- Na₈Ta₂MoSe₉S₃ (space group P2₁, #4): ML-r2SCAN+rVV10 bulk modulus 19.7 GPa
- LiMo₃N₄ (space group Pc, #7): ML-DFT (r2SCAN) bulk modulus 275 GPa
- MnCrTiO7 (space group Ima2): ML-r2SCAN+U bulk modulus 122 GPa
- ErSnGe (space group Cmcm, #63): ML-DFT (r2SCAN) bulk modulus 73 GPa
- MgGe₂LaN₄ (space group P4₂/mmc, #131): ML-DFT (r2SCAN) bulk modulus 143 GPa
- C12H16OSi (space group P21): ML-r2SCAN+U bulk modulus 9.3 GPa
- Nb₂W₈Mo (space group C2/m, #12): ML-DFT (r2SCAN) bulk modulus 289 GPa
- PbMo₂O₂ (space group I4/mmm, #139): ML-r2SCAN+rVV10 bulk modulus 134 GPa
- AcRhTl (space group Pnma, #62): ML-DFT (r2SCAN) bulk modulus 76 GPa
- Ti12CuPt9Au2 (space group Pmm2): ML-DFT (r2SCAN) bulk modulus 189 GPa
- HfTiN (space group Pmn2₁, #31): ML-DFT (r2SCAN) bulk modulus 202 GPa
- TiSb₂O₆(OH)₂ (space group C2/m, #12): ML-r2SCAN+rVV10 bulk modulus 106 GPa
- CaLa₃Zn₅Ni₂Pd (space group P6̄m2, #187): ML-DFT (r2SCAN) bulk modulus 66 GPa
- HfNbSi₄Tc₆ (space group P4̄2₁m, #113): ML-DFT (r2SCAN) bulk modulus 252 GPa
- Ca₄La₄Bi₄Au₂Se₃ (space group C2/m, #12): ML-DFT (r2SCAN) bulk modulus 51.7 GPa
- Sr₂Sc₂Te₅ (space group Pnma, #62): ML-DFT (r2SCAN) bulk modulus 37.1 GPa